Neither calculated nor measured, every value below is a machine-learned model's estimate of what the named method would find. Some random noise has been added.

ML-HSE06 pair binding strength (energy by which the neutral pair lies below its separate neutral constituents) for the Al_Ge substitutional defect and an extra Li atom between lattice sites on neighbouring sites in germanium: about 1.49 eV.
Using ML-HSE06, we find that the neutral complex binding energy for the Sr-on-Si substitution directly beside one Al atom in place of a host Ge atom in SiGe, ordered as zinc blende (the real alloy is random) is 1.3 eV.
In the case of the Cd-on-Si substitution immediately neighbouring C substituting for Si in Si (Fd-3m), the neutral-state binding energy from ML-HSE06 is 1.2 eV.
For reference, the ML-HSE06 interstitial-to-cluster binding energy for an interstitial C atom bound to the Bi3V complex in silicon (remark: all defects neutral) is about 1.63 eV.
The ML-HSE06 pair binding energy for the first-neighbour pair formed by substitutional F on the Ge site and a single Hf atom replacing Ge in germanium (remark: all defects neutral) is 2.80 eV.
The ML-HSE06 result for the total neutral-cluster binding energy of the S3GaV complex in germanium is 6.7 eV.
As for the Al interstitial immediately neighbouring the Sc_Ge substitutional defect in SiGe (F-43m), the neutral-state binding energy with ML-HSE06 comes out at 3.8 eV.
If ML-HSE06 is used for S at an interstitial site and Co occupying one Si site side by side in silicon, the resulting pair binding strength (energy by which the neutral pair lies below its separate neutral constituents) is 1.6 eV.
Estimated interstitial trapping energy for the complex formed when a single vanadium interstitial joins a complex of one vacancy and three B on adjoining lattice sites in silicon (remark: all defects neutral) (ML-HSE06): about 3.82 eV.
The ML-HSE06 prediction for the incremental binding energy (separate cluster and interstitial minus the combined complex, all neutral) of Si containing an interstitial Mo atom attached to a single PV defect is about 2.7 eV.
Method: ML-HSE06; property: defect binding energy (pair and separate parts all uncharged, positive means bound); structure: substitutional Pd on the Si site and Ni occupying one Ge site on neighbouring sites in SiGe (F-43m); value: 0.67 eV.
Next is a vacancy with four In on neighbouring lattice sites in silicon with one Nb atom in an interstitial position attached, where ML-HSE06 puts the attachment energy (one extra neutral interstitial joining a neutral cluster, positive if bound) at 1.0 eV.
ML-HSE06 cluster binding energy (isolated neutral vacancy and dopants minus the neutral cluster) for a dopant-vacancy complex of composition N2CV in Si: 5.2 eV.
The ML-HSE06 number for the complex binding energy (sum of the two neutral formation energies minus that of the neutral pair) of Ag substituting for Si in the first coordination shell of the Sb-on-Si substitution in silicon is 0.9 eV.
Checked the ML-HSE06 neutral binding energy (referenced to the two isolated neutral defects, positive if pairing is favoured) for a defect pair in Ge with an extra O atom between lattice sites next to substitutional Sn on the Ge site and got 0.07 eV.
[ML-HSE06] The pairing energy (isolated neutral defects minus neutral pair, positive if bound) for the Pd interstitial and Ba on the Si sublattice in adjacent positions in the SiGe lattice is 2.0 eV.
The entry for Nb on a host lattice site immediately neighbouring vanadium occupying one Ge site in germanium (remark: all defects neutral) records the ML-HSE06 pair binding energy as 1.3 eV.
For the neutral-pair binding energy (positive when the pair is more stable than its separate neutral parts) of a complex of the Cr interstitial and a substitutional Cl atom at nearest-neighbour separation in silicon, ML-HSE06 yields 1.6 eV.
